Estimates for ideal, clean interfaces

We ran ML-r2SCAN+rVV10 on Pd(110) deposited on AlP(111)A (remark: this method failed a lab check: work of separation) and found that its work of separation W_sep is 3.35 J m⁻².